Machine-learning estimates, not calculations

When the 1NN complex of Sc at a site normally held by Ga with one Sc atom in place of a host Ga atom in β-Ga2O3 (C2/m) is calculated with ML-estimated HSE06, the binding energy of the neutral pair is 0.06 eV.

We ran ML-estimated HSE06 on a complex of a single W atom replacing Hf and Si occupying one Hf site at nearest-neighbour separation in polar orthorhombic HfO2 and found that its energy gain upon Si_Hf(+1) + W_Hf(+2) + h⁺ → Si_Hf–W_Hf(+4) is 0.21 eV.

We ran estimated HSE06 on a complex of a single Mg atom replacing Ge and a single Si vacancy at nearest-neighbour separation in SiGe, ordered as zinc blende (the real alloy is random) and found that its binding energy (positive if they attract) (Mg_Ge(0) + v_Si(0) → Mg_Ge–v_Si(0)) is 1.91 eV.

When Li on Ga's site next to W on In's site in InGaZnO4 (P2/m) (an ordered alloy) is calculated with ML-estimated HSE06, the binding energy (positive if they attract) (between neutral defects) is 5.17 eV.

When a lithium atom at an interstitial site beside a Nb_Sn substitution in tetragonal rutile SnO2 is calculated with ML-estimated HSE06, the binding energy with the Fermi level at the conduction band's bottom is -0.27 eV.

We ran ML-predicted HSE06 on the first-neighbour pair formed by the Mg-on-Ge substitution and an interstitial Fe atom in diamond-cubic Ge (Fd-3m) and found that its binding energy for all-neutral constituents is 1.55 eV.

We ran ML-HSE06 on the 1NN complex of N at an interstitial site with the Co_i defect in cubic CeO2 and found that its binding energy associated with Co_i(+1) + N_i(-1) → Co_i–N_i(0) is 0.8 eV.

We ran ML-HSE06 on B on C's site next to Si on C's site in cubic diamond (C) and found that its binding energy (positive if they attract) (B_C(-1) + Si_C(0) + 2 h⁺ → B_C–Si_C(+1)) is 0.58 eV.

When interstitial cobalt beside substitutional niobium on the zinc sublattice in wurtzite ZnO is calculated with estimated HSE06, the charge-conserving binding energy for Nb_Zn(+3) + Co_i(+1) → Nb_Zn–Co_i(+4) is -1.5 eV.

When the nearest-neighbour pair of substitutional Zn on the Zr site and one Zn atom in place of a host Zr atom in monoclinic ZrO2 is calculated with surrogate HSE06, the defect-pair binding energy for Zn_Zr(-2) + Zn_Zr(-2) → Zn_Zr–Zn_Zr(-4) is -0.48 eV.

When an empty N lattice site adjacent to the Co interstitial in wurtzite GaN (P63mc) is calculated with surrogate HSE06, the association energy for v_N(-1) + Co_i(+1) → v_N–Co_i(0) is 2.08 eV.

When substitutional Ge on the Si sublattice next to H substituting for Si in 4H-SiC is calculated with ML-predicted HSE06, the association energy for Ge_Si(0) + H_Si(-1) → Ge_Si–H_Si(-1) is 0.19 eV.

We ran estimated HSE06 on one Ni atom in place of a host Ge atom next to N occupying one O site in alpha-quartz GeO2 (P3121) and found that its binding energy for N_O(-1) + Ni_Ge(-2) → N_O–Ni_Ge(-3) is -1.31 eV.

We ran ML-predicted HSE06 on Ga on the Si site paired with Pd substituting for Si in diamond cubic Si (Fd-3m) and found that its binding energy with the Fermi level at mid-gap is 0.59 eV.

When the Mg_Al-Mn_Al complex in 2H-AlN is calculated with ML-predicted HSE06, the binding energy at E_F = the valence band's top is 0.43 eV.

We ran ML-HSE06 on a nearest-neighbor pair of titanium substituting for aluminum and a lithium atom occupying an aluminum site in α-Al2O3 and found that its E_B (neutral) is 3.75 eV.